ML-r2SCAN meta-GGA predicts that orthorhombic In4Pd3Rh8Pb9 (#42) has a ρλ of 28.2 ×10⁻¹⁶ Ω m².